Calculated results with some random noise added

formula  space group  case  theory  remark  result
ZrHfO₄  No. 7  V_Hf–F_O, ordered alloy  approximate DFT-HSE06  the host may rearrange around F_O–v_Hf(0); F_O–v_Hf can rearrange into a lower defect; the host may rearrange around v_Hf(-1); v_Hf can rearrange into a lower defect  pairing energy (energy cost of separating the pair) for F_O (q = +1) + V_Hf (q = -1) -> (F_O–V_Hf) (q = 0) 0.87 eV
rhombohedral AlLaO₃  No. 167  Pᵢ diffusion, q = -1  approximate DFT-HSE06  r2SCAN's barrier changed by -0.32 eV from the smaller supercell to the larger, so it may not be converged in the cell's size  migration energy (E_m) for three-dimensional transport 0.91 eV
3C-SiC  -  Hᵢ–P_Si  approximate DFT-HSE06  -  pairing energy (energy cost of separating the pair) for neutral pair from neutral constituents 0.95 eV
monoclinic HfO₂  No. 14  Ta_Hf–Ba_Hf  approximate DFT-HSE06  -  pairing energy (energy cost of separating the pair) for Ba_Hf (q = -2) + Ta_Hf (q = +1) -> (Ba_Hf–Ta_Hf) (q = -1) 0.78 eV
monoclinic Ga₂O₃  -  Li_Ga  approximate DFT-HSE06  -  (−1/0) defect level above the top of the valence band 1.39 eV
wurtzite AlN  P63mc  Ga on Al's site next to interstitial N  approximate DFT-HSE06  -  (−3/−1) defect level below the bottom of the conduction band 0.85 eV
rock salt MgO  -  N_O–B_Mg  approximate DFT-HSE06  B_Mg–N_O(+4) has rearranged away from the named sites; B_Mg–N_O(+4) may not be converged  (0/+4) defect level above the top of the valence band 0.73 eV
diamond (C)  -  V_C–Sn_C  approximate DFT-HSE06  -  pairing energy (energy cost of separating the pair) for Sn_C (q = 0) + V_C (q = -1) -> (Sn_C–V_C) (q = -1) 9.48 eV
alpha-Al₂O₃  -  Y_Al–Si_Al  approximate DFT-HSE06  -  pairing energy (energy cost of separating the pair) for Si_Al (q = +1) + Y_Al (q = 0) -> (Si_Al–Y_Al) (q = +1) 0.14 eV
La2O3  P-3m1  Sb migration by the interstitial mechanism, hexagonal, charge +5  approximate DFT-r2SCAN  -  energy barrier for migration within the (0 0 1) plane 1.9 eV
monoclinic ZrO₂  No. 14  V_Zr–Si_Zr  approximate DFT-HSE06  the host may rearrange around Si_Zr–v_Zr(0); Si_Zr–v_Zr(-4) may not be converged  (−4/0) defect level above the top of the valence band 2.16 eV
cubic GaAs  -  Be_Ga–As_Ga  approximate DFT-HSE06  -  pairing energy (energy cost of separating the pair) for Fermi level at the conduction band minimum -0.15 eV
diamond cubic Si  -  Oᵢ–Zn_Si  approximate DFT-HSE06  -  pairing energy (energy cost of separating the pair) for Zn_Si (q = 0) + Oᵢ (q = 0) -> (Zn_Si–Oᵢ) (q = 0) 0.8 eV
alpha-quartz SiO₂  -  N_O–C_O  approximate DFT-HSE06  -  (0/+1) defect level above the top of the valence band 3.42 eV
GaP  F-43m  Au migration by the interstitial mechanism, zinc-blende, charge -1  approximate DFT-r2SCAN  -  migration energy (E_m) for three-dimensional transport 1.36 eV
alpha-quartz GeO2  P3121  Al on Ge's site next to Hf on Ge's site  approximate DFT-HSE06  the host may rearrange around Al_Ge–Hf_Ge(+1)  pairing energy (energy cost of separating the pair) for Al_Ge (q = +1) + Hf_Ge (q = 0) -> (Al_Ge–Hf_Ge) (q = +1) -0.09 eV
fluorite-type CoSi₂  No. 225  P–vacancy pair moving on the Si sublattice  approximate DFT-r2SCAN  -  migration energy (E_m) for three-dimensional transport 2.52 eV
hexagonal GaN  -  Fᵢ–Mn_Ga  approximate DFT-HSE06  Mn_Ga–F_i can rearrange into a lower defect; F_i can rearrange into a lower defect  pairing energy (energy cost of separating the pair) for neutral pair from neutral constituents 1.47 eV
h-BN  P63/mmc  B on N's site  approximate DFT-HSE06  -  (−1/0) defect level above the top of the valence band 3.79 eV
cubic Y2O3  Ia-3  Al on Y's site next to F on O's site  approximate DFT-HSE06  -  pairing energy (energy cost of separating the pair) for Al_Y (q = 0) + F_O (q = -1) -> (Al_Y–F_O) (q = -1) 0.56 eV
InGaAs2  P-4m2  Cl migration by the interstitial mechanism, ordered zinc-blende, charge +1  approximate DFT-HSE06  -  energy barrier for migration within the (0 0 1) plane 1.04 eV
ZB InP  -  P_In–P_In  approximate DFT-HSE06  -  pairing energy (energy cost of separating the pair) for P_In (q = 0) + P_In (q = 0) + 2 e⁻ -> (P_In–P_In) (q = -2) 0.78 eV
GaSb  F-43m  Ti migration by the vacancy mechanism, zinc-blende, on Ga's site, paired with a vacancy of Ga, charge -2  approximate DFT-r2SCAN  -  migration energy (E_m) for three-dimensional transport 1.71 eV
beta-Si₃N₄  -  V_N–Si_N  approximate DFT-HSE06  -  (−3/−2) defect level above the top of the valence band 5.77 eV